Values estimated by a neural network:

Formula & Functional & Predicted band gap of the second layer [eV] \\
\hline
Cd0.1875Mg0.8125Se/InAs0.625P0.375 on Zn0.625Cd0.375Se(001) & ML-HSE06 with spin–orbit coupling & 0.7 \\
Ga$_{0.0625}$In$_{0.9375}$As/In$_{0.8125}$Al$_{0.1875}$As$_{0.0625}$P$_{0.9375}$ heterojunction, pseudomorphic on Al$_{0.9375}$Ga$_{0.0625}$Sb(001) & ML-HSE06 with spin–orbit coupling & 0.9 \\
Si0.96875Ge0.03125/Ge on Ge(110) & ML-HSE06 with spin–orbit coupling & 0.7 \\
Ga$_{0.875}$In$_{0.125}$As/Al$_{0.875}$In$_{0.125}$P heterojunction, pseudomorphic on GaAs(001) & ML-HSE06 with spin–orbit coupling & 2.0 \\